Estimated by a model fitted to DFT

Within surrogate HSE06, Be atom at an interstitial site [+2] in diamond is found to have an energy barrier for diffusion (excluding formation) of 1.09 eV.
Au atom at an interstitial site, q = +1 in CaF2 (fluorite-type) was studied in ML-r2SCAN, where its hopping barrier for long-range diffusion equals 1.26 eV.
Within ML-estimated r2SCAN, the -1 state of the H interstitial in rutile GeO2 is found to have a migration barrier of 0.79 eV.
Within ML-predicted HSE06, the 0 state of interstitially diffusing Te in monoclinic HfO2 is found to have a migration enthalpy of 2 eV.
Within surrogate r2SCAN, vacancy-assisted W on C sites (with V_C) in TiC (rock-salt) is found to have a hopping barrier for long-range diffusion of 4.88 eV.
Migration of interstitial Bi in YF3 (Pnma) (orthorhombic, charge +3) was studied in surrogate r2SCAN, where its migration barrier equals 1.66 eV.
Bi_C + V_C complex, q = -1 in SiC (4H) was studied in estimated r2SCAN, where its diffusion barrier equals 4.75 eV.
Within ML-r2SCAN, C(Te) diffusing via V(Te) in charge state +2 in zinc-blende CdTe is found to have a long-range migration barrier of 1.37 eV.
Within estimated HSE06, interstitial carbon diffusion in Al2O3 (C2/m) (θ-phase, charge +4) is found to have a migration barrier of 1.7 eV.
Within ML-predicted r2SCAN, vacancy-assisted Br on As sites (with V_As), q = -1 in GaAs (F-43m) (zinc-blende) is found to have a diffusion barrier of 2.61 eV.
The 0 state of Te on the O site paired with a O vacancy in BeO (wurtzite) was studied in ML-predicted r2SCAN, where its hopping barrier for long-range diffusion equals 5.55 eV.
Within ML-predicted r2SCAN, Sb atom at an interstitial site [-1] in tetragonal ZrO2 is found to have a long-range migration barrier of 1.04 eV.
Ag(i) carrying total charge +2 in In0.5Ga0.5As, with In and Ga in alternate (001) planes (the real alloy is mostly random) was studied in estimated r2SCAN, where its diffusion barrier equals 0.46 eV.
Within estimated r2SCAN, mobile interstitial Co carrying total charge +3 in zinc-blende GaP is found to have an energy barrier for diffusion (excluding formation) of 1.31 eV.
The interstitial Co atom, q = +1 in rhombohedral LaAlO3 was studied in ML-estimated HSE06, where its migration energy equals 2.13 eV.
Mobile interstitial Mg, q = 0 in hexagonal La2O3 was studied in estimated HSE06, where its migration barrier equals 0.94 eV.
Migration of interstitial As in YOF (R-3m) (rhombohedral, charge +1) was studied in ML-HSE06, where its migration barrier equals 1.43 eV.
Re_Zn bound to a nearest-neighbour Zn vacancy in charge state 0 in ZnO (wurtzite) was studied in ML-estimated r2SCAN, where its long-range migration barrier equals 1.91 eV.
Within ML-r2SCAN, Mn in interstitial configuration carrying total charge +2 in ZnTe (zinc-blende) is found to have a hopping barrier for long-range diffusion of 0.62 eV.
The Bi interstitial with charge +3 in WS2 (P63/mmc) (bulk 2H) was studied in ML-estimated r2SCAN, where its rate-limiting migration barrier equals 1.58 eV.
Within ML-predicted r2SCAN, the interstitial B atom in charge state +3 in Y2O3 (Ia-3) (bixbyite) is found to have an activation energy for migration of 2 eV.
S migration by the interstitial mechanism in ZnSe (F-43m) (zinc-blende, charge -2) was studied in ML-predicted r2SCAN, where its kinetic barrier to long-range diffusion equals 1.16 eV.
Co(i) in the 0 charge state in GaSb (F-43m) (zinc-blende) was studied in surrogate r2SCAN, where its hopping barrier for long-range diffusion equals 0.23 eV.
Within surrogate r2SCAN, Ni(Ga) diffusing via V(Ga) with charge -3 in GaN (wurtzite) is found to have an energy barrier for diffusion (excluding formation) of 2 eV.
Diffusing S interstitials in charge state +2 in zinc-blende AlAs was studied in ML-estimated r2SCAN, where its migration barrier equals 1.21 eV.
Cr interstitial in the +2 charge state in BN (F-43m) (zinc-blende) was studied in surrogate HSE06, where its rate-limiting migration barrier equals 2.45 eV.
Within ML-estimated r2SCAN, substitutional Ca on the Al sublattice diffusing with a Al vacancy in Al (fcc) is found to have a diffusion barrier of 1.15 eV.
The +3 state of Cl_i in zinc-blende ZnS was studied in estimated r2SCAN, where its rate-limiting migration barrier equals 1.19 eV.
Within estimated HSE06, Cu(i) in charge state +2 in HfZrO4 (Pc) (ordered ferroelectric) is found to have a kinetic barrier to long-range diffusion of 1.75 eV.
Within estimated r2SCAN, N on interstitial sites, q = -3 in zinc-blende BAs is found to have a migration energy of 1.75 eV.
Cd_i carrying total charge +2 in SiO2 (P3221) (α-quartz) was studied in ML-estimated r2SCAN, where its migration energy equals 0.16 eV.
Within surrogate r2SCAN, interstitial Ge atoms carrying total charge -2 in ZrSiO4 (I41/amd) (zircon-type) is found to have a hopping barrier for long-range diffusion of 0.69 eV.